Calculated results with some random noise added

formula  space group  case  method  remark  result
α-Al2O3  -  Ga at a site normally held by Al and a single Mg atom replacing Al side by side  approximate HSE06  -  charge-conserving binding energy for Ga_Al(0) + Mg_Al(-1) → Ga_Al–Mg_Al(-1) -0.42 eV
β-Ga2O3  -  single S atom replacing O directly beside Mg occupying one Ga site  approximate HSE06  -  binding energy when E_F lies at the conduction band's bottom 0.13 eV
4H-SiC  -  P on C's site next to a vacancy of Si  approximate HSE06  P_C–v_Si(0) can rearrange into a lower defect; P_C–v_Si can rearrange into a lower defect; v_Si can rearrange into a lower defect  neutral binding energy 4.78 eV
monoclinic ZrO2  P21/c  Sr atom occupying a Zr site next to substitutional Sr on the Zr sublattice  approximate HSE06  the host may rearrange around Sr_Zr–Sr_Zr(-2); the host may rearrange around Sr_Zr(0)  defect-pair binding energy for Sr_Zr(-2) + Sr_Zr(0) → Sr_Zr–Sr_Zr(-2) 1.55 eV
β-Si3N4  -  C_N-H_i complex  approximate HSE06  -  complex binding energy, C_N(-1) + H_i(+1) → C_N–H_i(0) 1.26 eV
diamond cubic Si  Fd-3m  Sn_Si substitution paired with an extra, interstitial nitrogen atom  approximate HSE06  -  binding energy of the pair in charge state -1 0.46 eV
MgO  Fm-3m  complex of Al replacing a Mg atom and a vacant O site  approximate HSE06  -  binding energy of the pair in charge state +1 0.64 eV
monoclinic HfO2  -  single Y atom replacing Hf adjacent to Mg at a site normally held by Hf  approximate HSE06  -  energy released by the reaction Mg_Hf(-2) + Y_Hf(-1) → Mg_Hf–Y_Hf(-3) -0.33 eV
α-quartz SiO2  -  Mg on Si's site next to Mg on Si's site  approximate HSE06  Mg_Si–Mg_Si can rearrange into a lower defect; the host may rearrange around Mg_Si(0)  binding energy (positive if they attract) (Mg_Si(-1) + Mg_Si(0) → Mg_Si–Mg_Si(-1)) 3.12 eV
fluorite CaF2  -  nearest-neighbour configuration of one Y atom in place of a host Ca atom and Y occupying one Ca site  approximate HSE06  -  binding energy (positive if they attract) (Y_Ca(+1) + Y_Ca(+1) → Y_Ca–Y_Ca(+2)) -0.61 eV
zinc-blende InP  F-43m  Cd on In's site next to S on P's site  approximate HSE06  -  complex binding energy with E_F at the conduction band's bottom 0.35 eV
rutile GeO2  -  Al_Ge-F_O pair  approximate HSE06  -  charge-neutral pair binding energy 4.18 eV